compound, symmetry, method, lowest plasmon [eV]
CaCoRuSb2, I-4m2, ML-r²SCAN, 15.6
CaZn10In, Pmmm, ML-r²SCAN, 11.7
Cu3La5Lu3Se14, P-62m, ML-r²SCAN, 11.1
Sr2MgAl2, P4/mbm, ML-r²SCAN, 10.6
MnRhZn6, P-6m2, ML-r²SCAN, 14.1
Sc2Ga3Ir, Pmm2, ML-r²SCAN, 15.1
Ga2GeLa5, I4/mcm, ML-r²SCAN, 11.9
La4LiNi2Te2, Cm, ML-r²SCAN, 11.8
AsP3Se4Y8, R-3m, ML-r²SCAN, 1.4
Ge3Nb4Rh2Ru2Sr2, Pmmm, ML-r²SCAN, 15.8
PbMo6Se8, R-3, ML-r²SCAN, 21.0
Ag2Se4Ta, P-42m, ML-r²SCAN+rVV10, 8.8
CdSb4Sn2Zn, I-42m, ML-r²SCAN+rVV10, 13.6
Al4RhTa5, P4/mmm, ML-r²SCAN, 19.5
Sc6AgGa5, Cmmm, ML-r²SCAN, 13.9
Ca2GeZn2, C2/m, ML-r²SCAN, 12.5
Mg2PtSc4Ti, Pmmn, ML-r²SCAN, 12.7
Au2Pd5Sc, Pbam, ML-r²SCAN, 14.2
YAg3Si2, Cmcm, ML-r²SCAN, 13.1
YbTi2, Fd-3m, ML-r²SCAN, 10.8
CoMg2V, P4/mmm, ML-r²SCAN, 13.9
Ga4Mg2Zn5, Immm, ML-r²SCAN, 13.0
HfPt4Sc3, Pmmm, ML-r²SCAN, 11.9
CoGa4Ir6Mg4Ni, I4/mmm, ML-r²SCAN, 18.8
Hf6NiRu5, Immm, ML-r²SCAN, 13.6
Ti5VN4, C2/m, ML-r²SCAN, 14.4
Sr6YPd17, R3m, ML-r²SCAN, 8.4
AgGe2Y2, P-62m, ML-r²SCAN, 14.2
BaNbZn2Pd, P4/mmm, ML-r²SCAN, 11.5
AlW2YZn, I-4m2, ML-r²SCAN, 17.2
LaPbSe, P4/nmm, ML-r²SCAN+rVV10, 13.2
LaCoIn5, P4/mmm, ML-r²SCAN, 12.1